Within ML-r2SCAN with HSE06 band edges, carbon substituting for nitrogen (C(N)) in La₅O₂NS₄ (C2/m) (at the allowed chemical potentials that minimize its formation energy) (remark: further charges may be stable) is found to have a defect formation energy at the valence band maximum (q = 0) of 2.0 eV.

Vanadium substituting for lithium in LiAlO₂ (R3̄m) (at the allowed chemical potentials that minimize its formation energy) was studied in ML-r2SCAN with HSE06 band edges (remark: further charges may be stable), where its defect formation energy at the valence band maximum (q = 0) equals 2.7 eV.

Iodine substituting for oxygen (I(O)) in Ca₆TiO₈ (Fm3̄m) (at the allowed chemical potentials that minimize its formation energy) was studied in ML-r2SCAN with HSE06 band edges (remark: further charges may be stable), where its defect formation energy at the valence band maximum (q = 0) equals 2.4 eV.

Fluorine substituting for tellurium (F(Te)) in CdBeTe₂ (I4̄2d) (at the allowed chemical potentials that minimize its formation energy) was studied in ML-r2SCAN+rVV10 with HSE06 band edges (remark: further charges may be stable), where its defect formation energy at the valence band maximum (q = 0) equals 2.7 eV.

Phosphorus substituting for sulfur (P(S)) in TlAlGeS₃ (P2₁/m) (at the allowed chemical potentials that minimize its formation energy) was studied in ML-r2SCAN with HSE06 band edges (remark: further charges may be stable), where its defect formation energy at the valence band maximum (q = 0) equals 0.9 eV.

Iodine substituting for tellurium (I(Te)) in InSiTe (R3̄m) (at the allowed chemical potentials that minimize its formation energy) was studied in ML-r2SCAN+rVV10 with HSE06 band edges (remark: further charges may be stable), where its defect formation energy at the valence band maximum (q = 0) equals 1.1 eV.

Within ML-r2SCAN with HSE06 band edges, erbium substituting for yttrium (Er(Y)) in YPSe₄ (I4₁/acd) (at the allowed chemical potentials that minimize its formation energy) (remark: further charges may be stable) is found to have a defect formation energy at the valence band maximum (q = 0) of 0.1 eV.

Within ML-r2SCAN with HSE06 band edges, a sulfur-site vacancy (V(S)) in ZrBe₉Cu₂Ge₃S₁₈ (C2/m) (at the allowed chemical potentials that minimize its formation energy) (remark: further charges may be stable) is found to have a defect formation energy at the valence band maximum (q = 0) of 1.7 eV.

S on Rb's site in Rb10Te4S (I4/m) (in the growth that favours it most) was studied in ML-r2SCAN+rVV10 with HSE06 band edges (remark: further charges may be stable), where its defect formation energy at the valence band maximum (q = 0) equals 1.9 eV.

Nitrogen substituting for oxygen (N(O)) in double perovskite Ba₂CaTeO₆ (at the allowed chemical potentials that minimize its formation energy) was studied in ML-r2SCAN with HSE06 band edges (remark: further charges may be stable), where its defect formation energy at the valence band maximum (q = 0) equals 3.5 eV.

Se on Si's site in Si (Cmcm) (in the growth that favours it most) was studied in ML-r2SCAN with HSE06 band edges (remark: further charges may be stable), where its defect formation energy at the valence band maximum (q = 0) equals 2.0 eV.

A tellurium interstitial (Teᵢ) in LiTbTe₂ (Fd3̄m) (at the allowed chemical potentials that minimize its formation energy) was studied in ML-r2SCAN+rVV10 with HSE06 band edges (remark: further charges may be stable), where its defect formation energy at the valence band maximum (q = 0) equals 2.1 eV.

Cerium substituting for titanium (Ce(Ti)) in TiO₂ (I4₁/amd) (at the allowed chemical potentials that minimize its formation energy) was studied in ML-r2SCAN with HSE06 band edges (remark: further charges may be stable), where its defect formation energy at the valence band maximum (q = 0) equals 2.0 eV.

Interstitial O in ScOsO4 (P21/c) (in the growth that favours it most) was studied in ML-r2SCAN with HSE06 band edges (remark: further charges may be stable), where its defect formation energy at the valence band maximum (q = 0) equals 2.9 eV.

Within ML-r2SCAN with HSE06 band edges, Mg on Sr's site in Sr2PdGeO6 (R-3) (in the growth that favours it most) (remark: further charges may be stable) is found to have a defect formation energy at the valence band maximum (q = 0) of 1.9 eV.

Gallium substituting for germanium (Ga(Ge)) in RaGe₂O₅ (Cmce) (at the allowed chemical potentials that minimize its formation energy) was studied in ML-r2SCAN with HSE06 band edges (remark: further charges may be stable), where its defect formation energy at the valence band maximum (q = 0) equals 1.4 eV.